Learned estimates of DFT results (not calculations)

ML-r2SCAN+rVV10 with HSE06 band edges run on Re(0001) on TeO2(100) (paratellurite structure) finished: Φ_Bn = 2.16 eV
ML-r2SCAN+rVV10 with HSE06 band edges run on film of Cu₃Au (111) on CaTiO₃ (001) finished: Φ_Bn = 0.36 eV
ML-r2SCAN+rVV10 with HSE06 band edges run on film of Ni (001) on CaTiO₃ (100) finished: Φ_Bn = 0.25 eV
ML-r2SCAN+rVV10 with HSE06 band edges run on Be(0001) on LiNbO3(11−20) (lithium niobate structure) finished: Φ_Bn = 0.80 eV
ML-r2SCAN+rVV10 with HSE06 band edges run on CuAu(101) on SrSnO3(001) (orthorhombic perovskite structure) finished: Φ_Bn = 0.61 eV
ML-r2SCAN+rVV10 with HSE06 band edges run on film of K (110) on LaAlO₃ (101̄4) finished: Φ_Bn = 0.49 eV
ML-r2SCAN+rVV10 with HSE06 band edges run on film of Ag (001) on Al-terminated LiAlO₂ (101) finished: Φ_Bn = 3.25 eV
ML-r2SCAN+rVV10 with HSE06 band edges run on film of RuAl (110) on SrMoO₄ (001) finished: Φ_Bn = 0.94 eV
ML-r2SCAN+rVV10 with HSE06 band edges run on film of TiAl (101) on SnO₂ (100) finished: Φ_Bn = -0.57 eV
ML-r2SCAN+rVV10 with HSE06 band edges run on Ga(010) on SnO2(101) (rutile structure) finished: Φ_Bn = -0.28 eV
ML-r2SCAN+rVV10 with HSE06 band edges run on film of W (110) on CaMoO₄ (001) finished: Φ_Bn = 0.67 eV
ML-r2SCAN+rVV10 with HSE06 band edges run on film of CoAl (110) on diamond-structured C (001) finished: Φ_Bn = 4.39 eV
ML-r2SCAN+rVV10 with HSE06 band edges run on film of Ni (111) on Sc₂Si₂O₇ (111) finished: Φ_Bn = 2.29 eV
ML-r2SCAN+rVV10 with HSE06 band edges run on film of Ce (001) on KBr (110) finished: Φ_Bn = 0.97 eV
ML-r2SCAN+rVV10 with HSE06 band edges run on K(110) on GaPO4(01−12) (berlinite structure) finished: Φ_Bn = 1.63 eV
ML-r2SCAN+rVV10 with HSE06 band edges run on Pb(001) on TiO2(001) (anatase structure) finished: Φ_Bn = 0.08 eV
ML-r2SCAN+rVV10 with HSE06 band edges run on film of AgMg (110) on Al₂SiO₅ (001) finished: Φ_Bn = 2.59 eV
ML-r2SCAN+rVV10 with HSE06 band edges run on film of In (101) on SnO₂ (110) finished: Φ_Bn = -0.49 eV
ML-r2SCAN+rVV10 with HSE06 band edges run on film of Sc (0001) on BaSO₄ (001) finished: Φ_Bn = 2.17 eV
ML-r2SCAN+rVV10 with HSE06 band edges run on film of CoAl (110) on polar orthorhombic hafnia-structured ZrO₂ (100) finished: Φ_Bn = 1.50 eV
ML-r2SCAN+rVV10 with HSE06 band edges run on film of Ag (111) on YAlO₃ (100) finished: Φ_Bn = 3.37 eV
ML-r2SCAN+rVV10 with HSE06 band edges run on film of In (101) on rutile-structured GeO₂ (110) finished: Φ_Bn = 0.42 eV
ML-r2SCAN+rVV10 with HSE06 band edges run on film of Sr (001) on SnO (001) finished: Φ_Bn = -0.60 eV
ML-r2SCAN+rVV10 with HSE06 band edges run on film of Pb (111) on NaCl (110) finished: Φ_Bn = 2.75 eV